Please note that all values here are machine-learned estimates of the indicated method's results, not actual calculations or measurements. Some random noise has been added.

For As on Si's site next to Be on N's site in Si2N2O (Cmc21), the association energy (neutral defects, positive = bound) at the ML-estimated hybrid DFT (HSE06) level of theory is 5.0 eV.
With ML-estimated hybrid DFT (HSE06), the association energy for neutral defects (positive means attraction) for a Te_P-O_i pair in 3C-GaP is 0.92 eV.
For the binding energy of the complex (positive = bound) for neutral pair from neutral constituents of the Ta<sub>i</sub>–Se<sub>O</sub> center in monoclinic HZO (HfZrO<sub>4</sub>) (Pc, compositionally ordered alloy), ML-estimated hybrid DFT (HSE06) yields 0.55 eV.
The ML-estimated hybrid DFT (HSE06) value of the binding energy (neutral defects, positive = bound) for interstitial hydrogen complexed with interstitial palladium (H_i–Pd_i) in CuAu-type In0.5Ga0.5As (atomically ordered alloy) is 0.9 eV.
For the association energy for neutral pair from neutral constituents (positive = bound) of Ni on Cu's site next to interstitial C in Cu2O (Pn-3m), ML-estimated hybrid DFT (HSE06) yields 1.3 eV.
Property: pairing energy for neutral defects (energy released on pairing); system: a N-on-O substitution next to Co at an interstitial site (N_O–Co_i) in beta-gallium oxide; ML-estimated hybrid DFT (HSE06) value: 3.4 eV.
Q: What is the ML-estimated hybrid DFT (HSE06) complex binding energy (positive = bound) for neutral defects for the (Cu_{Zn}–Pd_{Zn}) defect complex in zinc-blende ZnTe? A: about 1.5 eV.
Checked the ML-estimated hybrid DFT (HSE06) binding energy (neutral pair relative to its separate neutral parts, positive if bound) for Pd on the Mo sublattice as a nearest neighbour of an adsorbed Ta atom in monolayer MoSe2 and got about 3.93 eV.
Based on ML-estimated hybrid DFT (HSE06), the binding energy for neutral pair from neutral constituents (positive means attraction) for a F–Ru defect pair (F(i)–Ru(W)) in 2H-tungsten disulfide (P63/mmc) is estimated at 0.9 eV.
Next is Bi on O's site next to interstitial Zn in monoclinic ZrO2 (P21/c), where ML-estimated hybrid DFT (HSE06) puts the binding energy of the complex (energy cost of separating the pair) for neutral defects at about 2.1 eV.
The entry for interstitial Hf next to interstitial Ru in 3C-SiC (F-43m) records the ML-estimated hybrid DFT (HSE06) binding energy (positive if they attract) (between neutral defects) as 2.86 eV.
The short answer is that the ML-estimated hybrid DFT (HSE06) binding energy (positive if they attract) (between neutral defects) for the N_O-F_O complex in hafnon (HfSiO4) is 4.8 eV.
Applied to Ni on Ga's site next to interstitial Zr in zinc-blende GaSb (F-43m), ML-estimated hybrid DFT (HSE06) gives the binding energy of the complex for neutral pair from neutral constituents (energy released on pairing) as about 1.7 eV.
Checked the ML-estimated hybrid DFT (HSE06) pair binding energy (positive = bound) for neutral pair from neutral constituents for Au incorporated on the Mg sublattice adjacent to an O vacancy defect (Au_Mg–Vac_O) in B1 MgO and got 6.5 eV.
ML-estimated hybrid DFT (HSE06) predicts the binding energy E_b for neutral defects (positive = bound) for the As-Fe pair (As_Si–Fe_i) in alpha-quartz silicon(IV) oxide (P3221) to be 2.6 eV.
Estimated pair binding energy (neutral pair from neutral constituents, > 0 is attractive) for a Hf-site vacancy adjacent to a P-on-Hf substitution in m-HfO2 (ML-estimated hybrid DFT (HSE06)): 5.24 eV.
If ML-estimated hybrid DFT (HSE06) is used for As on Te's site next to interstitial Zn in zinc-blende CdTe (F-43m), the resulting binding energy E<sub>b</sub> (neutral defects, isolated defects minus complex) is 1.8 eV.
